Surrogate-model predictions

ML-r2SCAN+rVV10 gives P63/mmc Zr(10-10) on I41/amd HfSiO4(110) (remark: this method failed a lab check: work of separation) a work of separation W<sub>sep</sub> of 1.7 J/m^2.

ML-r2SCAN+rVV10 gives orthorhombic TiGe<sub>2</sub>(010) on top of hexagonal TaB<sub>2</sub>(10-11) a work of separation W<sub>sep</sub> of 2.3 J/m^2.

ML-r2SCAN+rVV10 gives P-421c Pd4S(110) on Cmcm NbB(111) a work of separation W<sub>sep</sub> of 4.7 J/m^2.

ML-r2SCAN+rVV10 gives monoclinic Pt<sub>6</sub>Si<sub>5</sub>(001) on top of tetragonal BaAu<sub>2</sub>O<sub>4</sub>(100) (remark: this method failed a lab check: work of separation) a work of separation W<sub>sep</sub> of 4.4 J/m^2.

ML-r2SCAN+rVV10 predicts that hexagonal Tl(0001) on top of trigonal MgCl<sub>2</sub>(0001) (remark: this method failed a lab check: work of separation) has a work of separation W<sub>sep</sub> of 0.2 J/m^2.

ML-r2SCAN+rVV10 gives Pm-3m CuAu3(110) on P6/mmm YGa2(10-11) a work of separation W<sub>sep</sub> of 2.7 J/m^2.

ML-r2SCAN+rVV10 gives tetragonal Ta<sub>2</sub>Ni(211) on top of SiO<sub>2</sub>(110) [I-42d] (remark: this method failed a lab check: work of separation) a work of separation W<sub>sep</sub> of 2.9 J/m^2.

ML-r2SCAN+rVV10 predicts that orthorhombic TiSi(110) on top of cubic TbHg(100) has a work of separation W<sub>sep</sub> of 2.8 J/m^2.

ML-r2SCAN+rVV10 predicts that R-3 Mo3Te4(10-11) on P63/mmc Os(10-10) has a work of separation W<sub>sep</sub> of 2 J/m^2.

ML-r2SCAN+rVV10 gives rhombohedral RbLaSe<sub>2</sub>(10-14) on top of cubic SnTe(110) a work of separation W<sub>sep</sub> of 0.5 J/m^2.

ML-r2SCAN+rVV10 predicts that F-43m BN(110) on Fm-3m K2O(110) has a work of separation W<sub>sep</sub> of 0.7 J/m^2.

ML-r2SCAN+rVV10 predicts that hexagonal LiO(10-12) on top of cubic CsHgF<sub>3</sub>(110) has a work of separation W<sub>sep</sub> of 1.2 J/m^2.

ML-r2SCAN+rVV10 predicts that Pm-3m BaMoO3(110) on Pnma YScO3(001) (remark: this method failed a lab check: work of separation) has a work of separation W<sub>sep</sub> of 2.9 J/m^2.

ML-r2SCAN+rVV10 gives cubic LaSe(100) on top of tetragonal Ta<sub>4</sub>N<sub>5</sub>(001) a work of separation W<sub>sep</sub> of 1.4 J/m^2.

ML-r2SCAN+rVV10 predicts that I-42d SiO2(001) on Pnma P2O5(100) has a work of separation W<sub>sep</sub> of 0.8 J/m^2.

ML-r2SCAN+rVV10 gives Fm-3m TbAs(100) on Pm-3m SrHg(111) a work of separation W<sub>sep</sub> of 1.1 J/m^2.

ML-r2SCAN+rVV10 predicts that orthorhombic HfGe<sub>2</sub>(001) on top of rhombohedral Ti<sub>2</sub>O<sub>3</sub>(01-12) has a work of separation W<sub>sep</sub> of 1.7 J/m^2.

ML-r2SCAN+rVV10 gives tetragonal Pb<sub>2</sub>ZrTiO<sub>6</sub>(100) [perovskite (110)] on top of cubic MgAl<sub>2</sub>O<sub>4</sub>(110) a work of separation W<sub>sep</sub> of 2.9 J/m^2.

ML-r2SCAN+rVV10 predicts that cubic NbRh<sub>3</sub>(110) on top of cubic SnF<sub>3</sub>(110) (remark: this method failed a lab check: work of separation) has a work of separation W<sub>sep</sub> of 2.1 J/m^2.

ML-r2SCAN+rVV10 gives cubic AlP(110) on top of rhombohedral TeO<sub>3</sub>(01-12) a work of separation W<sub>sep</sub> of 3.2 J/m^2.

ML-r2SCAN+rVV10 predicts that cubic ScSe(100) on top of orthorhombic RuAs<sub>2</sub>(101) (remark: this method failed a lab check: work of separation) has a work of separation W<sub>sep</sub> of 2 J/m^2.

ML-r2SCAN+rVV10 gives Au(001) on top of BiOCl(001) (remark: this method failed a lab check: a work of adhesion's change between two substrates) a work of separation W<sub>sep</sub> of 0.4 J/m^2.

ML-r2SCAN+rVV10 predicts that tetragonal ZrH<sub>2</sub>(101) on top of cubic HoHg(111) has a work of separation W<sub>sep</sub> of 1.9 J/m^2.

ML-r2SCAN+rVV10 gives TiSi<sub>2</sub>(001) [Cmcm] on top of hexagonal Cd(10-10) a work of separation W<sub>sep</sub> of 1.5 J/m^2.